ML-r2SCAN+rVV10 predicts that NaCd2GaTe4(110) surface [I-42m] has a VBM depth below vacuum of 5.48 eV.
ML-DFT-r2SCAN gives the (001) surface of CuHgSePS2 [P21] a VBM depth below vacuum of 5.41 eV.
ML-r2SCAN+rVV10 gives the (21-31) surface of SrPbGaTaO6 [R3] a VBM depth below vacuum of 5.75 eV.
ML-r2SCAN+rVV10 gives the (001) surface of Al3SbSe6 [P-1] a VBM depth below vacuum of 5.97 eV.
ML-r2SCAN+rVV10 predicts that Al4GeAs2Se(101) surface [I-42m] has a VBM depth below vacuum of 5.18 eV.
ML-DFT-r2SCAN predicts that BaPoO3(105) surface [Imma] has a VBM depth below vacuum of 4.59 eV.
ML-DFT-r2SCAN gives NaBaAlTeO6(101) surface [P4/nmm] a VBM depth below vacuum of 4.98 eV.
ML-r2SCAN+rVV10 predicts that LiBeBi(110) surface [F-43m] has a VBM depth below vacuum of 3.96 eV.
ML-r2SCAN+rVV10 predicts that the (100) surface of KCsS [P21/m] has a VBM depth below vacuum of 2.63 eV.
ML-DFT-r2SCAN gives LiSc(SeO4)2(001) surface [C2/m] a VBM depth below vacuum of 7.44 eV.
ML-DFT-r2SCAN gives KLiS2O7(01-3) surface [P-1] a VBM depth below vacuum of 7.65 eV.
ML-DFT-r2SCAN gives Ca4GeTe2(102) surface [I-42d] a VBM depth below vacuum of 3.58 eV.
ML-DFT-r2SCAN gives Cs3LaZr2Sb2O12(100) surface [Pn-3] a VBM depth below vacuum of 4.17 eV.
ML-r2SCAN+rVV10 gives Zn3Al2GeSe4(20-1) surface [C2] a VBM depth below vacuum of 5.40 eV.
ML-r2SCAN+rVV10 predicts that PbSe3(10-2) surface [P2_1/m] has a VBM depth below vacuum of 4.73 eV.
ML-r2SCAN+U+rVV10 gives BaMnGeO4(100) surface [Pbam] a VBM depth below vacuum of 3.49 eV.
ML-DFT-r2SCAN gives the (100) surface of Cs2Te2O3 [Pnma] a VBM depth below vacuum of 4.50 eV.
ML-r2SCAN+rVV10 predicts that AgCd2AlTe4(102) surface [I-42m] has a VBM depth below vacuum of 5.47 eV.
ML-r2SCAN+rVV10 gives RbAsBrF3(1-10) surface [P-1] a VBM depth below vacuum of 6.48 eV.
ML-DFT-r2SCAN gives the (100) surface of CsWSbO6 [Ima2] a VBM depth below vacuum of 6.06 eV.
ML-DFT-r2SCAN predicts that Sr2AlNbO6(11-1) surface [P2_1/c] has a VBM depth below vacuum of 5.21 eV.
ML-DFT-r2SCAN gives the (001) surface of Ca2GaPN4 [P21/m] a VBM depth below vacuum of 3.46 eV.
ML-DFT-r2SCAN gives LaIn3Se6(30-1) surface [P2_1/m] a VBM depth below vacuum of 5.88 eV.
ML-DFT-r2SCAN gives GeO2(103) surface [I4_1/amd] a VBM depth below vacuum of 8.14 eV.